{"compound": "Y5AlSi6Ag2", "space_group": "R3, rhombohedral", "method": "ML-DFT (r2SCAN)", "formation energy [eV atom⁻¹]": -0.66}
{"compound": "Ba3TiO5", "space_group": "I4/mcm", "method": "ML-r2SCAN0", "remark": "without LO-TO splitting", "highest phonon wavenumber at q = 0 (without LO–TO splitting) [cm^-1]": 815}
{"compound": "SrIn4O7", "space_group": "C2/c, monoclinic", "system": "Vac_Sr center, in the growth that favours it most", "method": "ML-r2SCAN with HSE06 band edges", "remark": "further charges may be stable", "defect formation energy with EF halfway between the VBM and CBM [eV]": 4.46}
{"compound": "(100)-oriented MgP7 surface", "space_group": "Pbcm, orthorhombic", "system": "from the bulk band edges", "method": "ML-r2SCAN+rVV10", "ionization potential [eV]": 4.95}
{"compound": "Li2CaTe2", "space_group": "P-3m1, trigonal", "system": "Li_Ca center", "method": "ML-r2SCAN with HSE06 band edges", "remark": "further charges may be stable", "trap level Et − Ev (-/0) [eV]": 0.31}
{"compound": "glassy Al0.58Si0.35Ba0.07O1.193N0.298", "method": "ML-r2SCAN+rVV10", "remark": "a learned potential made the glass", "volumetric mass density [g/cm3]": 3.15}
{"compound": "I41/a NbO2(100) on P63mc GaN(10-10)", "method": "ML-r2SCAN+rVV10 with HSE06 band edges", "band offset VBM(NbO2) − VBM(GaN) [eV]": 1.37}
{"compound": "Ba7Ga(BO3)6", "space_group": "R-3", "method": "ML-DFT (r2SCAN)", "estimated bandgap energy [eV]": 0.00}